Surrogate-model predictions for materials that may not exist (not first-principles results):

ML-DFT (r2SCAN) run on Co₆₂B₂₀Ta₁₈ metallic glass (remark: a learned potential made the glass) finished: mass density (ρ) = 10.91 g/cm3
ML-r2SCAN+rVV10 run on a-Zr₀.₉₂B₀.₀₈O₀.₀₉N₁.₂₄ (remark: a learned potential made the glass) finished: mass density (ρ) = 5.45 g/cm3
ML-DFT (r2SCAN) run on Fe₈₂Nb₉Co₉ metallic glass (remark: a learned potential made the glass) finished: mass density (ρ) = 7.91 g/cm3
ML-r2SCAN+rVV10 run on amorphous Ga51Zn25In24 oxide (remark: a learned potential made the glass) finished: mass density (ρ) = 5.74 g/cm3
ML-r2SCAN+rVV10 run on a-ZrO₂-Nb₂O₅-HfO₂ (molar ratio 65.1:20.5:14.5) (remark: a learned potential made the glass) finished: mass density (ρ) = 5.65 g/cm3
ML-r2SCAN+rVV10 run on a-Zr₅₃S₃₉As₈ (remark: a learned potential made the glass) finished: mass density (ρ) = 5.64 g/cm3
ML-r2SCAN+rVV10 run on a-Ta₂O₅-HfO₂-TiO₂ (molar ratio 29:54.2:16.8) (remark: a learned potential made the glass) finished: mass density (ρ) = 7.96 g/cm3
ML-r2SCAN+rVV10 run on a-Al₂O₃-La₂O₃-SiO₂ (molar ratio 45.8:20.8:33.3) (remark: a learned potential made the glass) finished: mass density (ρ) = 3.95 g/cm3
ML-r2SCAN+rVV10 run on amorphous Sb9S7Ge84 (remark: a learned potential made the glass) finished: mass density (ρ) = 5.21 g/cm3
ML-r2SCAN+rVV10 run on amorphous Ta36Si32Hf32 oxide (remark: a learned potential made the glass) finished: mass density (ρ) = 6.27 g/cm3
ML-DFT (r2SCAN) run on Fe₆₁W₂₁P₁₁Hf₇ metallic glass (remark: a learned potential made the glass) finished: mass density (ρ) = 11.11 g/cm3
ML-r2SCAN+rVV10 run on a-SiO₂-Nb₂O₅-SnO₂ (molar ratio 63.5:17.6:18.8) (remark: a learned potential made the glass) finished: mass density (ρ) = 3.38 g/cm3
ML-r2SCAN+rVV10 run on amorphous Si66Sr34 oxynitride with 29% N (remark: a learned potential made the glass) finished: mass density (ρ) = 3.38 g/cm3
ML-r2SCAN+rVV10 run on amorphous Al74Ti26 oxide (remark: a learned potential made the glass) finished: mass density (ρ) = 3.41 g/cm3
ML-r2SCAN+rVV10 run on amorphous Pb52Se42Zn6 oxide (remark: a learned potential made the glass) finished: mass density (ρ) = 6.51 g/cm3
ML-r2SCAN+rVV10 run on a-Se₄₅Ge₃₀Si₁₈As₇ (remark: a learned potential made the glass) finished: mass density (ρ) = 4.18 g/cm3
ML-r2SCAN+rVV10 run on a-ZnO-WO₃-GeO₂ (molar ratio 75:13:12) (remark: a learned potential made the glass) finished: mass density (ρ) = 5.77 g/cm3
ML-r2SCAN+rVV10 run on a-Se₄₆Sb₂₂Te₁₇Zr₁₅ (remark: a learned potential made the glass) finished: mass density (ρ) = 5.29 g/cm3
ML-r2SCAN+rVV10 run on amorphous Zn53Al26Ga21 oxide (remark: a learned potential made the glass) finished: mass density (ρ) = 4.71 g/cm3
ML-r2SCAN+rVV10 run on amorphous Ta62Sc38 oxide (remark: a learned potential made the glass) finished: mass density (ρ) = 6.73 g/cm3
ML-r2SCAN+rVV10 run on amorphous W67Sr33 oxide (remark: a learned potential made the glass) finished: mass density (ρ) = 5.64 g/cm3
ML-r2SCAN+rVV10 run on a-WO₃-GeO₂-Al₂O₃ (molar ratio 71.7:21.4:7) (remark: a learned potential made the glass) finished: mass density (ρ) = 4.89 g/cm3
ML-r2SCAN+rVV10 run on amorphous Al48Hf45Ti7 oxide (remark: a learned potential made the glass) finished: mass density (ρ) = 6.54 g/cm3
ML-r2SCAN+rVV10 run on a-SiO₂-HfO₂-Nb₂O₅-ZrO₂ (molar ratio 51.6:41.1:5.3:2.1) (remark: a learned potential made the glass) finished: mass density (ρ) = 5.00 g/cm3